* Sr₂LaGaSe₅ (Cmc2₁, orthorhombic): ML-r²SCAN+rVV10 estimated electronic band gap 1.47 eV
* Ge₅Te₆ (P3̄1c, trigonal), (101̄0) surface: ML-r²SCAN+rVV10 E_vac − EF 4.78 eV
* PtGeOF2 (C2/m): ML-r²SCAN+rVV10 bulk modulus 35.1 GPa
* Sn (100)/LaScO₃ (100) stack: ML-r²SCAN+rVV10 (remark: this method failed a lab check) interface separation energy 0.84 J m⁻²